Machine-learning estimates, not calculations

{"formula": "InTaO4(010)/TiCoSb(110) junction", "xc": "ML-r2SCAN+rVV10", "W_sep [J/m²]": 1.56}
{"formula": "TiO(20-1)/Ag(100) junction", "xc": "ML-r2SCAN+rVV10", "W_sep [J/m²]": 2.04}
{"formula": "TaN(10-11) (P-6m2)/Co2MnGa(110) junction", "xc": "ML-r2SCAN+rVV10", "W_sep [J/m²]": 4.28}
{"formula": "ZrW2(100)/hexagonal MoS2(0001) junction", "xc": "ML-r2SCAN+rVV10", "remark": "this method failed a lab check: work of separation", "W_sep [J/m²]": 1.69}
{"formula": "Pm-3m TiRu(100) on P-3m1 CaMg2Bi2(0001)", "xc": "ML-r2SCAN+rVV10", "remark": "this method failed a lab check: work of separation", "W_sep [J/m²]": 2.37}
{"formula": "SrHg(111)/BaNiO3(10-10) junction", "xc": "ML-r2SCAN+rVV10", "remark": "this method failed a lab check: work of separation", "W_sep [J/m²]": 2.02}
{"formula": "Pt2Ge3(100)/Sc2O2S(0001) junction", "xc": "ML-r2SCAN+rVV10", "remark": "this method failed a lab check: work of separation", "W_sep [J/m²]": 0.87}
{"formula": "P63/mmc Os(0001) on Fm-3m Au(110)", "xc": "ML-r2SCAN+rVV10", "W_sep [J/m²]": 3.25}
{"formula": "Pnma ThS2(100) on F-43m InAs(100)", "xc": "ML-r2SCAN+rVV10", "W_sep [J/m²]": 1.39}
{"formula": "Pa(101)/YZn(110) junction", "xc": "ML-r2SCAN+rVV10", "W_sep [J/m²]": 2.68}
{"formula": "monoclinic MoO2(010)/TiGe2(010) junction", "xc": "ML-r2SCAN+rVV10", "W_sep [J/m²]": 2.02}
{"formula": "Co2FeGa(100)/Ge(100) junction", "xc": "ML-r2SCAN+rVV10", "remark": "this method failed a lab check: work of separation", "W_sep [J/m²]": 3.61}